Estimates, from a fitted model

Columns: ML-estimated resistivity [μΩ-cm]; ML-estimated bulk modulus [GPa]; ML-estimated heat conductivity [W/(m K)]; ML-estimated microhardness [HV]; ML-estimated maximum zone-centre phonon frequency [cm-1]
ZrCoPt: 120, 200, 8.1, 933, 270
HfTiInSi: 40.4, 120, 21.7, 655, 380
Zr₃SiC₂: 36.2, 170, 27.8, 563, 613
Nb₀.₈₅Cr₀.₁₅: 26.8, 180, 31.5, 235, 251
TbFe₂B₂: 49.1, 120, 24.4, 861, 634
P₃W₂: 95, 220, 15.5, 1110, 503
Ir2Al8Se: 140, 120, 6.4, 721, 422
MnGe₂: 93, 90, 10.6, 479, 258
Zr0.7Nb0.3Si2: 29.2, 150, 32.3, 1010, 406
Co₀.₂Ni₀.₈B₂: 36.1, 240, 32.5, 1732, 891
MgCu₂As₂: 68, 77, 11.9, 279, 264
CsBa3O: 126, 8, 2.32, 93, 181
Pd₂SmSn: 85, 100, 9.8, 332, 171
Mn₂Zr₄O: 160, 140, 3.52, 739, 455
K(RuO₃)₂: 279, 80, 4.56, 570, 709
tetragonal Ru₀.₁Os₀.₉O₂ (space group P4₂/mnm): 28.6, 290, 35.2, 1752, 750